| compound | space group | case | functional | remark | result |
|---|---|---|---|---|---|
| amorphous Ge18As19Ga9S54 | - | - | an ML model of a learned potential | - | dens. 3.26 g cm⁻³ |
| Na2AuBi | No. 63 | (151) slab | ML-r2SCAN+rVV10 | - | E_surf 0.48 J m⁻² |
| Si1−xSnx (x = 0.09375)/Si0.21875Ge0.75Sn0.03125 heterojunction, (110) orientation, at the in-plane lattice constant of Si0.21875Ge0.78125 | - | - | ML-HSE06 with spin–orbit coupling | this method failed a lab check | barrier height for holes going from the first layer to the second layer -0.39 eV |
| amorphous Ge0.45Sb0.28Te0.18S0.09 | - | - | ML-r2SCAN+rVV10 | a learned potential made the glass | dens. 5.41 g cm⁻³ |
| yttrium niobate (YNbO4) | No. 88 | F at the O position | ML-HSE06 | further charges may be stable | (+/0) level relative to the valence band maximum 4.16 eV |
| Fe2SBr2 | No. 12 | - | ML-r2SCAN | - | conduction-band effective mass 3.6 m₀ |
| amorphous Fe0.49Ti0.15B0.36 | - | - | ML-r2SCAN | a learned potential made the glass | dens. 6.38 g cm⁻³ |
| NiAu4Zn2 | No. 139 | - | ML-r2SCAN | - | ħω_p 6.03 eV |
| Fm-3m Rh(110) on a P21/c Sr2B2O5(001) substrate | - | - | ML-r2SCAN+rVV10 with HSE06 band edges | this method failed a lab check | n-SBH 2.44 eV |
| MgAl2As2Se | No. 44 | - | ML-r2SCAN+rVV10 | - | B0 66 GPa |
| NaTb2CoIO9 | P1 | - | ML-r2SCAN | - | shear modulus μ 59 GPa |
| PtRh2Al | No. 123 | (001) slab | ML-r2SCAN | - | E_vac − EF 4.92 eV |
| Sc(N2H5)2(SO4)2 | No. 2 | - | ML-r2SCAN+U+rVV10 | - | hole mass 12.7 m₀ |
| TiCrFe | Imma | - | ML-r2SCAN | - | ħω_p 3.60 eV |
| Y6MoO12 | No. 148 | O interstitial, in the growth environment that most promotes this defect | ML-r2SCAN with HSE06 band edges | further charges may be stable | midgap formation energy 2.09 eV |
| amorphous Fe29Zr26Ca25Ta20 | - | - | ML-r2SCAN | a learned potential made the glass; the modulus is about 15% above a fully relaxed glass's | elastic modulus 46.1 GPa |
| P-43m Cu3NbSe4(110)/P-3m1 CaCd2Sb2(0001) heterostructure | - | - | ML-r2SCAN+rVV10 with HSE06 band edges | - | barrier height for holes going from the film to the substrate -1.23 eV |
| TlLa7GaAl7O24 | No. 146 | - | ML-r2SCAN | without LO-TO splitting | highest Γ-point phonon frequency 772 1/cm |
| Ba8IrPdPt2 | No. 65 | - | ML-r2SCAN | - | ħω_p 2.01 eV |
| As(0001)/PtTe2 monolayer | - | - | ML-r2SCAN+rVV10 | - | rigid work of separation 0.30 J m⁻² |
| Pm-3n Nb3Te(110) on a R-3m MgAl2Se4(0001) substrate | - | - | ML-r2SCAN+rVV10 with HSE06 band edges | this method failed a lab check | n-SBH 0.20 eV |
| Al3NO3 | Pnma | - | ML-r2SCAN | - | static relative permittivity 9.4 |
| amorphous Sb81Y19 oxynitride with 6% N | - | - | ML-r2SCAN | a learned potential made the glass | formation energy E_f -1.93 eV/atom |
| Fm-3m ScSb(100) on a F-43m BN(110) substrate | - | - | ML-r2SCAN+rVV10 with HSE06 band edges | this method failed a lab check | n-SBH 2.25 eV |